Compound; Theory; Electron injection barrier [eV]
Au(001) bonded to orthorhombic perovskite-structured LaScO3(100); ML-r²SCAN+rVV10 with HSE06 band edges; 3.06
Be(0001) bonded to cubic perovskite-structured KMgF3(110); ML-r²SCAN+rVV10 with HSE06 band edges; 3.46
CuAu(101) on Bi2O3(−101) (bismite structure); ML-r²SCAN+rVV10 with HSE06 band edges; 1.65
AgMg(110) bonded to TiO2-terminated cubic perovskite-structured SrTiO3(001); ML-r²SCAN+rVV10 with HSE06 band edges; 0.06
Mg(0001) bonded to TiO2-terminated cubic perovskite-structured BaTiO3(001); ML-r²SCAN+rVV10 with HSE06 band edges; -0.17
NiAl(110) bonded to GeO2(100) (rutile type); ML-r²SCAN+rVV10 with HSE06 band edges; 0.01
Ag(001) bonded to lithium niobate-structured LiNbO3(11−20); ML-r²SCAN+rVV10 with HSE06 band edges; 0.69
Co(0001) bonded to BaO-terminated cubic perovskite-structured BaSnO3(001); ML-r²SCAN+rVV10 with HSE06 band edges; -0.41